These calculated values have been blurred a little, so none is exact.

Our approximate hybrid DFT (HSE06) estimate of the metastable transition level below conduction band (-1/-2) for a pair made of substitutional tungsten on the hafnium site and a hafnium vacancy in m-HfO2 (remark: W_Hf–v_Hf can rearrange into a lower defect) is 4.64 eV.
Note on La on Hf's site next to N on O's site in HfZrO4 (Pc, an ordered alloy): metastable transition level below conduction band (0/-1) with approximate hybrid DFT (HSE06) is 3.4 eV.
For substitutional strontium on the zirconium site in baddeleyite (ZrO2), the metastable transition level below conduction band (-1/-2) at the approximate hybrid DFT (HSE06) level of theory is about 3.6 eV.
The approximate hybrid DFT (HSE06) result for the metastable transition level below conduction band (+1/0) of a pair made of substitutional nitrogen on the oxygen site and hydrogen at an interstitial site in cubic Sc2O3 is about 5.3 eV.
At the approximate hybrid DFT (HSE06) level, the metastable transition level below conduction band (-1/-2) for C on N's site next to Li on Ga's site in wurtzite GaN (P63mc) (remark: C_N–Li_Ga can rearrange into a lower defect) is about 2.21 eV.
With approximate hybrid DFT (HSE06), the metastable transition level below conduction band (0/-1) for Ge on Si's site in β-Si3N4 (P63/m) is about 0.3 eV.
